# Estimates from a network trained on simulations for real and hypothetical materials (not calculations)

Task: estimate the ML-hybrid DFT (HSE06) result for C13H15O4As (P21).
Answer: predicted bandgap 4.8 eV

Q: What does ML-DFT (r2SCAN) give for ZnBiIrO4 (Imma)?
A: The K0 is 150 GPa.

Task: estimate the ML-hybrid DFT (HSE06) result for CdTa2F12 (P-1).
Answer: predicted bandgap 7.9 eV

Task: estimate the ML-DFT (r2SCAN) result for Ta5Cu (Cmmm).
Answer: predicted bandgap 0.0 eV

Task: estimate the ML-DFT (r2SCAN) result for the point defect V_Si (q = 0) in Ca2Au3Si5 (C2/c) (Si-rich).
Answer: formation energy 0.5 eV

Q: What does ML-r2SCAN, with HSE06's ε∞ give for Ba2Ra2Ca4O11 (C2)?
A: The ε(0) is 19.

Q: What does ML-r2SCAN+rVV10 give for the (1 0 0) facet of sodium oxalate (P-1)?
A: The specific surface energy is 0.4 J m⁻².

Task: estimate the ML-r2SCAN and r2SCAN+rVV10 result for Ba8P5At (I-4).
Answer: electronic part of the relative permittivity (εel) 7.6

Task: estimate the ML-r2SCAN+U result for Sr3Ca5Mn4Al4O24 (Cm).
Answer: enthalpy of formation -2.8 eV atom⁻¹

Q: What does ML-DFT (r2SCAN) give for melt-quenched amorphous Si16.1Mg14Ca13.5O49.6N6.8 (remark: a learned potential made the glass)?
A: The low-frequency dielectric constant is 10.

Q: What does ML-DFT (r2SCAN) give for Ca2(CO2)F2 (P-3m1)?
A: The hole effective mass mp* is 8 m_e.

Task: estimate the ML model of the study of a defect (r2SCAN, against HSE06's band edges) result for the point defect Li_i in MgZnTe2 (I-42d) (remark: further charges may be stable).
Answer: defect formation enthalpy at mid-gap EF under the growth conditions most favourable to the defect 0.5 eV